Estimates from a network trained on simulations (not first-principles results)

Calculations on the strontium barium nickel nitride SrBa5Ni2N6 in No. 129 with ML-DFT-r2SCAN yield a shear modulus G of 26.7 GPa.

With ML-DFT-r2SCAN, we obtain for the calcium–silicon anti-site defect pair in Ca2SiS4 in No. 62 (charge: 0) an energy cost of swapping two nearby atoms of 3.46 eV.

Calculations on NaSr3TaO6 in R-3c with ML-r²SCAN, quasi-harmonic to first order yield a mean linear thermal expansion coefficient at 300 K from r2SCAN of 12.9 ×10⁻⁶ K⁻¹.

With ML-DFT-r2SCAN, we obtain for a (100) slab of lithium vanadium nitride LiVN2 in No. 122 an ionisation energy of 4.42 eV.

With ML-DFT-HSE06, we obtain for K2US4 in I4/mmm an enthalpy of formation of -1.38 eV atom⁻¹.

With ML-DFT-r2SCAN, we obtain for a (011) slab of titanium molybdenum carbide TiMo2C2 in No. 71 a surface energy σ of 2.71 J/m2.

Calculations on a (01-12) slab of Sc7Tl2B10Sb in No. 160 with ML-RPBE yield a RPBE-calculated adsorption energy E_ads for CO of -1.76 eV.

With ML-DFT-HSE06, we obtain for a-Al23.7Si15.8O47.2N13.3 (remark: a learned potential made the glass) a predicted band gap Eg including band-tail states of 4.48 eV.

Calculations on C17H20N2 in P21 with ML-r²SCAN and r²SCAN+rVV10 yield a static k value of 3.62.

With ML-DFT-r2SCAN, we obtain for Sc2Zn3Al3 intermetallic in No. 38 an enthalpy of formation of -0.37 eV atom⁻¹.

Calculations on TlCuF5 in I-42m with ML-DFT-HSE06 yield a predicted electronic band gap of 3.30 eV.

With ML-r²SCAN+rVV10, we obtain for Sc3Te2 in bilayer form (remark: this method failed a lab check) an ideal work of separation of 0.402 J/m2.